## Na$_{2}$LuInGe$_{2}$O$_{8}$ (P$\bar{1}$)
ML-r2SCAN results
rigidity modulus: 45.5 GPa